Surrogate-model predictions

{"formula": "Al2O3", "case": "diffusing Mg interstitials [0], corundum", "xc": "surrogate r2SCAN", "migration energy [eV]": 1.98}
{"formula": "c-Si", "case": "defect pair of substitutional Ag and vanadium at an interstitial site", "xc": "surrogate HSE06", "binding energy (positive if they attract) (Ag_Si(-1) + vanadium_i(0) → Ag_Si–vanadium_i(-1)) [eV]": 1.91}
{"formula": "monoclinic HfO2", "case": "Be at an interstitial site with Fe at a site normally held by Hf as its nearest neighbour", "xc": "estimated HSE06", "binding energy of the complex formed via Fe_Hf(+1) + Be_i(+2) → Fe_Hf–Be_i(+3) [eV]": -0.26}
{"formula": "zinc-blende InP", "case": "Si_In-Li_i complex", "xc": "ML-estimated HSE06", "complex binding energy with E_F at mid-gap [eV]": -0.4}
{"formula": "wurtzite GaN", "case": "Cu_i defect immediately neighbouring F occupying one N site", "xc": "estimated HSE06", "binding energy for all-neutral constituents [eV]": 1.27}
{"formula": "2H-WSe2", "sg": "P63/mmc", "case": "carbon on the selenium site beside substitutional silver on the tungsten sublattice", "xc": "surrogate HSE06", "remark": "shallow levels aren't counted", "CBM-referenced depth of ε(-1/-2) [eV]": 0.42}
{"formula": "monoclinic ZrO2", "sg": "P21/c", "case": "Ga at a Zr site next to substitutional Sn on the Zr sublattice", "xc": "estimated HSE06", "remark": "shallow levels aren't counted", "ε(+1/0) above the valence band maximum [eV]": 0.59}
{"formula": "wurtzite ZnO", "sg": "P63mc", "case": "Sn substituting for Zn adjacent to the Zr-on-Zn substitution", "xc": "surrogate HSE06", "binding energy (attraction positive) for Sn_Zn(+1) + Zr_Zn(+2) + e⁻ → Sn_Zn–Zr_Zn(+2) [eV]": 0}
{"formula": "4H-SiC", "sg": "P63mc", "case": "missing Si atom next to interstitial Cl", "xc": "surrogate HSE06", "neutral-state association energy [eV]": 5.77}
{"formula": "β-Ga2O3", "case": "As on Ga's site next to In on Ga's site", "xc": "ML-estimated HSE06", "binding energy (Fermi level at the conduction band's bottom) [eV]": 0.05}
{"formula": "2H-MoS2", "sg": "P63/mmc", "case": "empty Mo lattice site in the first coordination shell of a single S interstitial", "xc": "estimated HSE06", "binding energy (Fermi level at the valence band's top) [eV]": 2.87}
{"formula": "GaAs", "case": "Al_i(-1), zinc-blende", "xc": "ML-predicted r2SCAN", "migration barrier [eV]": 1.14}
{"formula": "wurtzite BeO", "case": "first-neighbour pair formed by Mo at a site normally held by Be and Nb substituting for Be", "xc": "estimated HSE06", "binding energy (positive if they attract) (Mo_Be(+2) + Nb_Be(+1) → Mo_Be–Nb_Be(+3)) [eV]": -1.13}
{"formula": "bixbyite In2O3", "case": "1NN complex of Te at a site normally held by O with the Zn-on-In substitution", "xc": "ML-estimated HSE06", "binding energy (attraction positive) for Te_O(+4) + Zn_In(+1) → Te_O–Zn_In(+5) [eV]": 3.81}
{"formula": "h-BN", "sg": "P63/mmc", "case": "nearest-neighbour configuration of W occupying one B site and a vacancy on the B sublattice", "xc": "ML-estimated HSE06", "remark": "shallow levels aren't counted", "-1/-2 level, VBM-referenced [eV]": 4.41}
{"formula": "zinc-blende GaP", "sg": "F-43m", "case": "nearest-neighbour pair of substitutional Cd on the Ga site and substitutional Ta on the Ga site", "xc": "surrogate HSE06", "binding energy when E_F lies at the conduction band's bottom [eV]": 0.1}
{"formula": "hexagonal La2O3", "case": "Mg_La substitution next to molybdenum substituting for lanthanum", "xc": "ML-estimated HSE06", "energy gain upon Mg_La(-1) + Mo_La(0) → Mg_La–Mo_La(-1) [eV]": 0.16}
{"formula": "quartz-type GeO2", "case": "complex of As substituting for Ge and Hf substituting for Ge", "xc": "ML-HSE06", "binding energy (positive if they attract) (between neutral defects) [eV]": 0.44}
{"formula": "beta-Si3N4", "sg": "P63/m", "case": "complex of the Hf_Si substitutional defect and the Na_i defect at nearest-neighbour separation", "xc": "ML-estimated HSE06", "energy released by the reaction Hf_Si(-2) + Na_i(-1) → Hf_Si–Na_i(-3) [eV]": 0.31}
{"formula": "zinc-blende CdTe", "case": "Sc_Cd substitutional defect adjacent to the Se-on-Te substitution", "xc": "surrogate HSE06", "binding energy (positive if they attract) (Sc_Cd(+1) + Se_Te(0) → Sc_Cd–Se_Te(+1)) [eV]": 0.08}
{"formula": "zinc-blende AlAs", "case": "Re substituting for Al directly beside F on the As sublattice", "xc": "surrogate HSE06", "remark": "shallow levels aren't counted", "(+2/+1) level measured from the valence band maximum [eV]": 0.79}
{"formula": "C", "sg": "Fd-3m", "case": "Sn_C-N_i complex", "xc": "surrogate HSE06", "remark": "shallow levels aren't counted", "E_C − ε(0/-1) [eV]": 2.17}
{"formula": "Sc2O3", "sg": "Ia-3", "case": "migration of interstitial F, bixbyite, charge +1", "xc": "surrogate r2SCAN", "migration energy [eV]": 2.22}
{"formula": "rutile TiO2", "case": "Si_O-V_O pair", "xc": "surrogate HSE06", "remark": "shallow levels aren't counted", "ε(+2/+1) measured down from the conduction band edge [eV]": 0.61}
{"formula": "fluorite CeO2", "case": "N on O's site next to Re on Ce's site", "xc": "ML-HSE06", "energy released by the reaction N_O(-1) + Re_Ce(+2) → N_O–Re_Ce(+1) [eV]": 1.16}
{"formula": "rutile SnO2", "sg": "P42/mnm", "case": "Y-on-Sn substitution in the first coordination shell of the Hf-on-Sn substitution", "xc": "surrogate HSE06", "binding energy (positive if they attract) (Hf_Sn(0) + Y_Sn(-1) → Hf_Sn–Y_Sn(-1)) [eV]": 0.18}
{"formula": "HfZrO4", "sg": "Pc", "case": "complex of As substituting for O and a Ge atom occupying a Hf site, an ordered alloy", "xc": "surrogate HSE06", "reaction energy gain for As_O(-1) + Ge_Hf(-1) → As_O–Ge_Hf(-2) [eV]": 0.72}
{"formula": "tetragonal SrTiO3", "case": "F_i defect paired with Mn substituting for Sr at nearest-neighbour distance", "xc": "surrogate HSE06", "binding energy (Fermi level at mid-gap) [eV]": 0.14}
{"formula": "rock-salt MgO", "case": "Ba on Mg's site next to C on O's site", "xc": "ML-predicted HSE06", "remark": "shallow levels aren't counted", "+4/+2 charge-state transition energy above the VBM [eV]": 1.67}
{"formula": "zircon, ZrSiO4", "case": "C substituting for Si next to the Ca_Zr substitutional defect", "xc": "ML-predicted HSE06", "remark": "shallow levels aren't counted", "E(+1/0) − E_VBM [eV]": 0.68}
{"formula": "α-quartz SiO2", "sg": "P3221", "case": "nearest-neighbour pair of the Cu_i defect and P substituting for Si", "xc": "ML-estimated HSE06", "remark": "shallow levels aren't counted", "transition level above valence band (+3/+2) [eV]": 0.64}
{"formula": "wurtzite AlN", "case": "Fe-on-Al substitution next to the Fe-on-Al substitution", "xc": "ML-estimated HSE06", "remark": "shallow levels aren't counted", "charge transition level (-1/-2) below the conduction band minimum [eV]": 1.61}